Output of a DFT surrogate for materials that may not exist (not simulated directly).

Compound & Symmetry & System & Method & Remark & Result \\
\hline
hexagonal Li2Cu & P6/mmm & - & ML-r2SCAN & - & plasma frequency 6.68 eV \\
In0.1875Al0.8125As/In0.25Al0.75As0.875Sb0.125 heterojunction on InAs0.6875P0.3125(001) & - & - & ML-HSE06 + spin-orbit coupling & this method failed a lab check & hole barrier from the first layer into the second -0.13 eV \\
Ti3Co2Ni & P-3m1 & - & ML-r2SCAN & - & estimated band gap 0.00 eV \\
NaCdSbTe3 & C2/c & neutral Te vacancy, Te-rich & ML-r2SCAN+rVV10 & - & formation energy 1.64 eV \\
monoclinic Y2AlTe2Cl5 & C2/m & - & ML-HSE06 & - & estimated band gap 2.87 eV \\
orthorhombic Sr4ZnSe5 & Cmc21 & - & ML-r2SCAN, quasi-harmonic to first order & - & mean linear thermal expansion at 300 K by r2SCAN 14.6 10⁻⁶/K \\
AlNbO4 & Cmmm & - & ML-r2SCAN & - & formation energy -3.02 eV per atom \\
orthorhombic Sc3B4 (001) & Immm & - & ML-r2SCAN & - & adsorption energy of C by r2SCAN 1.03 eV \\